compound, space group, case, method, remark, result
GeSi8C9, "P6_3cm, No. 185", H interstitial, "an ML model of the study of a defect (r2SCAN+rVV10, against HSE06's band edges)", further charges may be stable, "defect formation energy E_f (EF at midgap, most favorable chemical potentials) 2.89 eV"
"a-SiO2/(Be,Mg)Ox/a-HfO2 (Be:Mg = 50:50 in the interlayer)", -, -, ML-r2SCAN, a learned potential made the glass; this method failed a lab check; the HfO2 is largely crystalline, shift in threshold voltage -0.148 V